These calculated values have been blurred a little, so none is exact

Task: estimate the approximate hybrid DFT (HSE06) result for a Lu_Hf-La_Hf pair in m-HfO2 (remark: the host may rearrange around La_Hf–Lu_Hf(0)).
Answer: (0/2−) charge transition level above the VBM 0.85 eV

Task: estimate the approximate hybrid DFT (HSE06) result for B on Si's site next to B on Si's site in 4H-SiC (space group P63mc).
Answer: pair binding energy (positive = bound) for B_Si⁰ + B_Si⁰ → (B_Si–B_Si)⁰ 1.24 eV

Q: What does approximate hybrid DFT (HSE06) give for a S_N-Mn_Ga pair in wurtzite GaN (space group #186)?
A: The pair binding energy (positive = bound) for Mn_Ga⁰ + S_N⁺ → (Mn_Ga–S_N)⁺ is -0.15 eV.

Task: estimate the approximate hybrid DFT (HSE06) result for a Ta_Zr-Al_Zr pair in monoclinic ZrO2 (remark: the host may rearrange around Al_Zr–Ta_Zr(+2)).
Answer: (2+/+) charge transition level above the VBM 0.88 eV

Task: estimate the approximate hybrid DFT (HSE06) result for a V_B-Be_B pair in hexagonal BN (remark: Be_B–v_B(-4) may not be converged; Be_B–v_B can rearrange into a lower defect; v_B(-3) may not be converged; v_B can rearrange into a lower defect).
Answer: pair binding energy (positive = bound) for Be_B⁻ + V_B³⁻ → (Be_B–V_B)⁴⁻ -1.66 eV

Q: What does approximate hybrid DFT (HSE06) give for Fe migration by the interstitial mechanism in Al2O3 (space group R-3c) (corundum, charge +3, unpaired electrons: 1) (remark: 1 of the search's elastic bands or relaxations gave no result, which could hide a lower path; If the spin changes on the way, to 3 unpaired electrons, the barrier in r2SCAN in the smaller cell could be as low as 3.35 eV; If the spin changes on the way, to 5 unpaired electrons, the barrier in r2SCAN could be as low as 2.87 eV; In HSE06 the form with 5 unpaired electrons is 0.38 eV lower, and its own barrier is 2.80 eV)?
A: The E_mig along [0 0 1] is 3.47 eV.

Task: estimate the approximate hybrid DFT (HSE06) result for a H_i-V_Si pair in α-quartz SiO2 (space group #154) (remark: v_Si–H_i(-1) may not be converged).
Answer: (−/2−) charge transition level below the CBM 3.36 eV

Q: What does approximate hybrid DFT (HSE06) give for a V_La-N_O pair in hexagonal La2O3 (space group #164)?
A: The (2+/+) charge transition level below the CBM is 2.98 eV.

Task: estimate the approximate hybrid DFT (HSE06) result for P on Si's site next to a vacancy of Si in beta-Si3N4 (space group P63/m) (remark: the host may rearrange around P_Si–v_Si(+1); the host may rearrange around P_Si–v_Si(0); P_Si–v_Si can rearrange into a lower defect).
Answer: (+/0) charge transition level above the VBM 0.34 eV

Q: What does approximate hybrid DFT (HSE06) give for B on C's site next to P on C's site in C (space group Fd-3m)?
A: The pair binding energy (positive = bound) for neutral pair from neutral constituents is 5.27 eV.

Q: What does approximate hybrid DFT (HSE06) give for a Ti_Hf-F_O pair in zircon-type HfSiO4?
A: The (0/−) charge transition level above the VBM is 5.77 eV.

Task: estimate the approximate hybrid DFT (HSE06) result for a V_Ga-Zn_Ga pair in beta-Ga2O3 (remark: Zn_Ga–v_Ga(+2) can rearrange into a lower defect; the host may rearrange around Zn_Ga–v_Ga(+2); Zn_Ga–v_Ga(+1) can rearrange into a lower defect; the host may rearrange around Zn_Ga–v_Ga(+1); Zn_Ga–v_Ga can rearrange into a lower defect).
Answer: (2+/+) charge transition level below the CBM 3.41 eV